Machine-learning estimates, not calculations

surrogate r2SCAN+rVV10 gives P6/mmm LaCu2(10-10) on P4/mmm MnIr(110) an interface separation energy of 3.45 J m⁻².

surrogate r2SCAN+rVV10 gives Cu2GeTe3(010) on Zr5Al3C(10-11) an interface separation energy of 2.24 J m⁻².